* AgMg (110) on an orthorhombic perovskite-structured LaScO3 (001) substrate: ML-r2SCAN+rVV10 (remark: this method failed a lab check) work of interfacial separation per unit area 1.2 J/m2
* CuAlTeSe [I212121]: ML-r2SCAN meta-GGA electron effective mass 0.17 mₑ
* C4H4O6Pb [P212121], (001) surface, from the bulk band edges: ML-r2SCAN meta-GGA ionisation energy 6.6 eV
* TiAl2 on top of ZnTe (001): ML-r2SCAN meta-GGA interfacial energy 1.0 J/m2
* β-In0.25Ga1.75O3/β-Al0.75Ga1.25O3 on β-Al0.75Ga1.25O3(010): an ML model of a dielectric-dependent hybrid with spin–orbit coupling (remark: this method failed a lab check) ΔEv (β-In0.25Ga1.75O3 relative to β-Al0.75Ga1.25O3) 0.0 eV
* Cr5Cu5O13 [P-4]: ML-PBEsol+U high-frequency relative permittivity 8
* amorphous Si50Mg31Sc19 oxide: ML-HSE06 hybrid DFT (remark: a learned potential made the glass) estimated energy gap including band tails 5.6 eV
* largely disordered La3Cu on a-Al2O3: ML-r2SCAN meta-GGA (remark: a learned potential made the glass) unrelaxed work of adhesion 3.8 J/m2